Surrogate-model predictions for known or invented materials (not calculations):

orthorhombic SrAl2O4 (strontium aluminum oxide) (space group Pnma) by ML-DFT (r2SCAN) -> hole mass 2.6 m_e